Learned estimates of DFT results for materials that may not exist (not calculations)

## 1L h-BN/Td-WTe2
ML-r²SCAN+rVV10 results
rigid work of separation: 0.25 J/m²

## rhombohedral NiTe10S3I2 [R-3c]
ML-r²SCAN+rVV10 results
remark: without LO-TO splitting
top zone-centre optical mode: 300 cm⁻¹

## NaGaSi2O6 [C2/c], (110) surface
ML-r²SCAN+rVV10 results
ionization potential (IP): 7.77 eV

## In0.75Al0.25As0.3125P0.125Sb0.5625–ZnxCd1−xTe (x = 0.0625) heterointerface (substrate: MgSe0.1875Te0.8125(110))
ML-HSE06 with spin–orbit coupling results
remark: this method failed a lab check
valence band offset E_v(In0.75Al0.25As0.3125P0.125Sb0.5625) − E_v(Zn0.0625Cd0.9375Te): 0.38 eV

## monoclinic SrZr2O5 [C2/m], (100)-oriented surface
ML-r2SCAN results
surface energy σ: 0.90 J/m²

## orthorhombic TlF3 [Immm]
ML-r2SCAN results
effective mass of electrons: 0.40 m₀

## crystalline Os on amorphous HfSiO4, with 4.5 interfacial O atoms per nm²
ML-r2SCAN results
remark: a learned potential made the glass; this method failed a lab check
effective workfunction Φ_eff: 5.52 eV

## triclinic Ce6MnBr10 [P-1], (001)-oriented surface, from the bulk band edges
ML-HSE06 results
ionization potential (IP): 4.36 eV

## tetragonal NaCu2PSe4 [I-42m], substitutional nitrogen impurity at the selenium site
ML-r²SCAN with HSE06 band edges results
remark: further charges may be stable
ε(0/−) − E_v: 0.26 eV

## orthorhombic Na3AuTe [Pnma]
ML-r2SCAN results
bulk modulus: 20.2 GPa

## cubic In3SbP2 [F-43m], phosphorus interstitial migration, path: the easiest
ML-r²SCAN+rVV10 on a learned potential's paths results
diffusion energy barrier: 0.71 eV

## CaLa2SnO6 [R-3]
ML-r2SCAN results
high-frequency relative permittivity: 4.14

## triclinic Cu4NBr [P-1]
ML-r²SCAN+rVV10 results
formation enthalpy: 0.07 eV per atom

## triclinic SrBiScSe4 [P1]
ML-HSE06 results
estimated energy band gap: 1.82 eV

## monoclinic Dy(OH)2Br [P21/m], (011)-oriented surface
ML-r2SCAN results
remark: 4f levels left out
ionization potential (IP): 6.65 eV

## amorphous Si65B22Sr13 oxide
ML-r²SCAN+rVV10 results
remark: a learned potential made the glass
energy of formation from the elements: -2.93 eV per atom

## Cd0.5625Mg0.4375S0.5Se0.5–Ge heterointerface (substrate: Al0.25Ga0.75As(001))
ML-HSE06 with spin–orbit coupling results
remark: this method failed a lab check
valence band offset E_v(Cd0.5625Mg0.4375S0.5Se0.5) − E_v(Ge): -1.90 eV

## scheelite GdTaO4
ML-r2SCAN results
remark: without LO-TO splitting
top zone-centre optical mode: 814 cm⁻¹

## 1L PdS2/IrO2(110)
ML-r²SCAN+rVV10 results
rigid work of separation: 0.80 J/m²

## a-Se43Ga36Te21
ML-HSE06 results
remark: a learned potential made the glass
estimated bandgap energy with band tails omitted: 2.03 eV

## a-SiO2-HfO2-MgO-Al2O3 (molar ratio 62.9:19.6:14.4:3.1)
ML-r2SCAN results
remark: a learned potential made the glass
static dielectric constant: 6.81

## BiNb2O7 [P21/c], (010) surface
ML-r²SCAN+rVV10 results
ionization potential (IP): 6.81 eV

## SrSnS3 [Cmcm]
ML-r²SCAN+D4 results
bulk modulus: 63 GPa

## InGaP2(001) [zincblende (100)]/CuGaS2(101) interface, fit 2
ML-r²SCAN+rVV10 results
remark: this method failed a lab check
work of separation (WoS): 0.93 J/m²

## orthorhombic Tb2Zn2Sn3 [Cmcm], (010)-oriented surface
ML-r2SCAN results
surface energy σ: 0.76 J/m²

## orthorhombic Mg3BeHg4Te8 [Pna21]
ML-r²SCAN+rVV10 results
bulk modulus: 42.2 GPa

## Ni alloyed with Zn (T = 450 K)
ML-r2SCAN results
grain boundary segregation free energy: -0.18 eV

## monoclinic Tb(SO3)F [P21/m]
ML-HSE06 results
remark: 4f levels left out
estimated energy band gap: 6.14 eV

## BaMoO4(112)/cubic CdS(111)B interface, fit 3
ML-r²SCAN+rVV10 results
remark: this method failed a lab check
work of separation (WoS): 0.72 J/m²

## Al0.5625Ga0.4375As0.875Sb0.125–InxGa1−xP (x = 0.375) heterointerface (substrate: AlAs(110))
ML-HSE06 with spin–orbit coupling results
remark: this method failed a lab check
valence band offset E_v(Al0.5625Ga0.4375As0.875Sb0.125) − E_v(In0.375Ga0.625P): 0.37 eV

## Zr3Al3C5(0001)/BAs(111)B interface
ML-r²SCAN+rVV10 results
remark: this method failed a lab check
work of separation (WoS): 2.50 J/m²

## orthorhombic Ca2GaSbN4 [Pmn21], nitrogen monovacancy
ML-HSE06 results
remark: further charges may be stable
ε(+/0) − E_v: 1.96 eV